1. orthorhombic ordered Sn$_2$BiS$_3$I$_{0.5}$Cl$_{0.5}$ in Pmn2$_1$, #31: ML-r²SCAN+rVV10 electron effective mass 0.4 mₑ